Compound  Space group  System  Functional  Remark  Result
Ho3Ir  R-3, no. 148  -  ML-r²SCAN  -  shear modulus G 20 GPa
CeInNi2  Cmcm  (150) surface  an ML model of the study of adsorption in HSE06+D4 (starting from r2SCAN's structures)  -  O adsorption energy (HSE06+D4) -2.0 eV
CuMo6NiPd2Se12  P1, no. 1  migration of the Se interstitial, path: the easiest  ML-r2SCAN on a learned potential's paths  -  migration barrier 0.4 eV
Ta7As2S14  P21  -  ML-r²SCAN  -  E_f -1.0 eV atom⁻¹
AlNiO4Sc  Imma, no. 74  -  ML-r2SCAN+U  -  K_0 196 GPa
NbNi3 on AlP(001)  -  -  ML-r2SCAN with HSE06 band edges  this method failed a lab check  Schottky barrier height for electrons 0.7 eV
MgO4Sc2  Pnma, no. 62  -  ML-r²SCAN  -  average linear thermal expansion coefficient at 300 K 11 ppm/K
carbon(111) [Fd-3m] covered by barium orthostannate (001) [I4/mmm]  -  -  ML-r2SCAN+rVV10 with HSE06 band edges  -  valence band offset of Ba2SnO4 with respect to C -0.2 eV
(ZnO)0.71(Ga2O3)0.29 glass  -  -  ML-r2SCAN+rVV10  a learned potential made the glass  tensile modulus 95 GPa
Li5Ti4Sb22Se69 glass (at.%)  -  -  ML-r2SCAN+rVV10  a learned potential made the glass  tensile modulus 20 GPa
K4Li2O18Pb3Zn9  R3, no. 146  -  ML-r²SCAN  -  shear modulus G 35 GPa
Be3Cl25Cs3Li4Mg6  R3m, no. 160  -  ML-HSE06  -  estimated band gap 6.5 eV
CaPtSi2Zn  I-4m2, no. 119  -  ML-r²SCAN  -  Drude plasma frequency 5.2 eV
Pt  -  dilute-limit Sc incorporation  ML-r²SCAN  -  enthalpy of solution from the pure element -4.4 eV
RhSeSi  P21, no. 4  -  ML-HSE06  -  estimated band gap 1.0 eV
F4O2Rb2W  Ama2, no. 40  -  ML-r²SCAN  -  K_0 27 GPa
BiTi8O7(010) [Cmmm] with a Co2AlSi2(01-11) [P-3m1] overlayer  -  -  ML-r2SCAN+rVV10  this method failed a lab check  work of separation (WoS) 2.1 J/m^2
potassium chloride (100) [Fm-3m] with a cuprous chromite (1-102) [R-3m] overlayer  -  -  ML-r2SCAN+rVV10  this method failed a lab check  work of separation (WoS) 0.5 J/m^2
Fe5HfSi(113) slab  P4/mmm, no. 123  -  ML-r²SCAN  -  surface formation energy 2.2 J/m^2
Al2NiSe4  P-3m1, no. 164  -  ML-r2SCAN+rVV10  -  K_0 39 GPa
FeY  Cmcm, no. 63  -  ML-r²SCAN  -  average linear thermal expansion coefficient at 300 K 11 ppm/K
Lu2Co  Pnma  -  ML-r²SCAN  -  Drude plasma frequency 2.1 eV
Cu2MgS4Sn  I-42m, no. 121  substitutional In on the Sn site  ML-r2SCAN with HSE06 band edges  further charges may be stable  (0/1-) thermodynamic transition level above the valence band edge 0.1 eV
Ag2CuMnO4  P2/m, no. 10  evaluated at temperature T = 300 K  ML-r2SCAN+U  -  phonon thermal conductivity of the isotopically pure crystal 15 W/m·K